ML-r²SCAN+rVV10 with HSE06 band edges predicts that Co(0001) on TiO2(110) (rutile structure) has a Schottky barrier to the conduction band of 0.5 eV.